Machine-learning estimates, not calculations

At the estimated r²SCAN+rVV10 level, cubic BaMoO3(100) grown on tetragonal barium trisulfide (100) (remark: this method failed a lab check: work of separation) shows a work of separation of 1.23 J/m².

At the estimated r²SCAN+rVV10 level, hexagonal AuSn(0001) grown on orthorhombic ruthenium diantimonide (010) (remark: this method failed a lab check: work of separation) shows a work of separation of 1.43 J/m².

At the estimated r²SCAN+rVV10 level, cubic NdMg2(100) grown on orthorhombic titanium monoboride (001) shows a work of separation of 3.52 J/m².

According to estimated r²SCAN+rVV10, P63/mmc Sr(0001) on Pnma Sr2Sn(100) (remark: this method failed a lab check: work of separation) has a work of separation of 0.65 J/m².

According to estimated r²SCAN+rVV10, La(111) on C-ended W2C(110) (ζ-Fe2N structure) (remark: this method has passed no lab check, and failed one on pairs that react) has a work of separation of 3.42 J/m².

At the estimated r²SCAN+rVV10 level, monoclinic zirconium tritelluride (001) grown on cubic dititanium carbide (100) shows a work of separation of 2.05 J/m².

According to estimated r²SCAN+rVV10, orthorhombic ditungsten carbide (010) grown on hexagonal Nb5N6(0001) has a work of separation of 2.79 J/m².

At the estimated r²SCAN+rVV10 level, I41/amd CaCrO4(100) on Fm-3m RbCl(110) shows a work of separation of 0.55 J/m².

At the estimated r²SCAN+rVV10 level, cubic niobium carbide (100) grown on cubic YAg(100) shows a work of separation of 2.84 J/m².

According to estimated r²SCAN+rVV10, I4/mcm Ta2Ni(101) on Fddd TiSi2(111) has a work of separation of 5.4 J/m².

According to estimated r²SCAN+rVV10, cubic iridium(110) grown on tetragonal Nb5Te4(110) has a work of separation of 2.86 J/m².

According to estimated r²SCAN+rVV10, cubic TiRe(110) grown on cubic thorium(111) has a work of separation of 3.76 J/m².

According to estimated r²SCAN+rVV10, cubic nickel(100) grown on tetragonal tin(101) has a work of separation of 3.18 J/m².

At the estimated r²SCAN+rVV10 level, tetragonal Ba2Nb5O9(001) grown on orthorhombic LaOS(111) (remark: this method failed a lab check: work of separation) shows a work of separation of 1.27 J/m².

According to estimated r²SCAN+rVV10, tetragonal Si3Ge(112) [diamond structure (110)] grown on cubic magnesium germanide (110) has a work of separation of 1.79 J/m².

According to estimated r²SCAN+rVV10, Au(111) on N-ended Ti3AlN(001) (antiperovskite structure) (remark: this method has passed no lab check, and failed one on pairs that react) has a work of separation of 2.57 J/m².